Predictions of a model fitted to DFT for possibly hypothetical materials (not simulated directly)

[ML-r2SCAN with HSE06 band edges] Ag2GaBTe4 (I-4), Ga vacancy, in the growth that favours it most (remark: further charges may be stable): E_form at the VBM (q = 0) = 1.68 eV
[ML-r2SCAN meta-GGA] CdHg(110) surface (Fm-3m, #225): mean of the two principal surface stresses (tension positive) = 1.00 N/m
[ML-r2SCAN+rVV10 shifted to the HSE06 gap] Ba2SnScS5 (P-1, #2): refractive index n in the crystallographic c direction at λ = 589 nm = 2.66
[ML-r2SCAN meta-GGA] Cu3Ir4Ag (Pmmm, #47): bare conduction-electron plasma energy Ep = 5.44 eV